Surrogate-model predictions

At the ML-HSE06 level, interstitially diffusing Na carrying total charge +1 in tetragonal ZrO2 shows a kinetic barrier to long-range diffusion of 1.95 eV.
According to ML-estimated r2SCAN, W(i) in charge state +1 in GeO2 (P3121) (α-quartz) has a rate-limiting migration barrier of 1.28 eV.
According to ML-predicted r2SCAN, substitutional Cd on the Si sublattice diffusing with a Si vacancy in charge state 0 in SiC (4H) has an activation energy for migration of 4.8 eV.
At the ML-estimated r2SCAN level, the +1 state of I in interstitial configuration in zinc-blende GaSb shows a migration barrier of 1.15 eV.
According to estimated r2SCAN, interstitial Fe in charge state +2 in LaAlO3 (R-3c) (rhombohedral) has an activation energy for migration of 1.99 eV.
According to ML-estimated r2SCAN, diffusing Se interstitials in charge state +2 in ZnS (zinc-blende) has a rate-limiting migration barrier of 1.05 eV.
According to ML-HSE06, Mo_Al + V_Al complex with charge -2 in AlAs (zinc-blende) has a migration enthalpy of 2.22 eV.
At the ML-r2SCAN level, substitutional Cu on the Be sublattice diffusing with a Be vacancy carrying total charge -2 in BeO (P63mc) (wurtzite) shows a migration barrier of 1.85 eV.
At the ML-predicted r2SCAN level, interstitial Sb [+1] in cuprite Cu2O shows a hopping barrier for long-range diffusion of 0.59 eV.
At the ML-HSE06 level, interstitially diffusing C in the +4 charge state in AlN (P63mc) (wurtzite) shows a migration barrier of 1.92 eV.
According to ML-estimated HSE06, C(i)(-2) in β-Si3N4 has an energy barrier for diffusion (excluding formation) of 1.07 eV.
At the ML-predicted r2SCAN level, Na_i, q = +1 in YOF (rhombohedral) shows an energy barrier for diffusion (excluding formation) of 1.89 eV.
According to ML-estimated r2SCAN, the +1 state of P on interstitial sites in ZnSe (zinc-blende) has a migration enthalpy of 0.73 eV.
At the ML-estimated r2SCAN level, the +2 state of Ca on Si moving with a neighbouring V_Si in Si (Fd-3m) (diamond-cubic) shows a hopping barrier for long-range diffusion of 2.42 eV.
According to surrogate r2SCAN, K(Al) diffusing via V(Al), q = -5 in Al2O3 (R-3c) (corundum) has a migration barrier of 2.64 eV.
At the ML-predicted HSE06 level, vacancy-mediated iron diffusion in HfO2 (Pca21) (polar orthorhombic, on Hf's site, paired with a vacancy of Hf, charge -3) shows a hopping barrier for long-range diffusion of 2.81 eV.
At the surrogate r2SCAN level, Ge migration by the interstitial mechanism in LiTaO3 (R3c) (rhombohedral, charge 0) shows a migration energy of 0.86 eV.
According to estimated r2SCAN, Mo migration by the interstitial mechanism in SnO2 (P42/mnm) (rutile, charge +4) has a diffusion barrier of 1.61 eV.